# Neural-network predictions for real and hypothetical materials (not first-principles results)

* MnMoSe4 (Cm): ML-r2SCAN+rVV10 predicted VBM–CBM gap 0.0 eV